Approximate values from a learned model (not first-principles results)

Calculations on tetragonal CaMgRh5 (#119) with ML-r²SCAN yield an enthalpy of formation of -0.24 eV per atom.
With an ML model of the study of a defect (r2SCAN+rVV10, against HSE06's band edges, with one trapped carrier's self-interaction removed), we obtain for Ir(Se) in tetragonal magnesium indium selenide (#82) (remark: further charges may be stable) a defect formation energy (DFE) with E_F at the center of the band gap, under defect-favoring growth conditions of 3.09 eV.
With ML-r²SCAN, we obtain for HfO2–GeO2–Nb2O5–SiO2 glass (67.4 mol% HfO2, 21.1 mol% GeO2, 5.3 mol% Nb2O5, 6.3 mol% SiO2) (remark: a learned potential made the glass) a static dielectric constant ε_0 of 15.4.
With ML-r2SCAN with HSE06 band edges, we obtain for ScCu on O-terminated diamond(001) (remark: this method failed a lab check) a Schottky barrier height for electrons of 3.54 eV.